These calculated values have been blurred a little, so none is exact.

We report the approximate r2SCAN E_m (3D) for the Sn–vacancy pair moving on the Zn sublattice in ZnSe (q = 0) as 1.89 eV.
If you need the E_m (3D) for the Au–vacancy pair moving on the W sublattice in W, approximate r2SCAN gives 2.23 eV.
The E_m (3D) for As_i diffusion in zincblende BN (F-43m, #216, q = +5) (remark: In r2SCAN a form with the displaced host atom further from the guest, or the host further rearranged, lies up to 1.0 eV below the lowest compact form), according to approximate r2SCAN, is about 6.7 eV.
Approximate r2SCAN migration energy along [0 1 0] for K_i diffusion in monoclinic HfO2 (P2_1/c, #14, q = +1): 2.31 eV.
In this work, the migration energy along [0 1 0] for the C–vacancy pair moving on the O sublattice in θ-Al2O3 (C2/m, #12, q = -2) (remark: At the highest saddle the closed shell isn't the lowest electronic state) at the approximate r2SCAN level is 3.84 eV.
For Pt migration by the interstitial mechanism in Al2O3 (C2/m, θ-phase, charge +2), approximate r2SCAN gives the migration energy along [0 1 0] as 1.0 eV.
The value we adopt for the approximate r2SCAN E_m (3D) of F migration by the interstitial mechanism in Y2O3 (Ia-3, bixbyite, charge -1) is about 1.4 eV.
Property: E_m (3D); system: Ru_i diffusion in ZnO (q = +3, unpaired electrons: 1) (remark: The search reached its limit of time before it had tried every likely hop, so a lower path is likelier than usual); approximate r2SCAN value: 1.10 eV.
System: Ta migration by the interstitial mechanism in HfO2 (Pca21, polar orthorhombic, charge +2, unpaired electrons: 1) (remark: r2SCAN's barrier changed by +0.33 eV from the smaller supercell to the larger, so it may not be converged in the cell's size); functional: approximate r2SCAN; migration energy along [0 0 1]: 2.2 eV.
Turning to H_i diffusion in AlAs (q = -1), the approximate r2SCAN E_m (3D) amounts to about 1.3 eV.
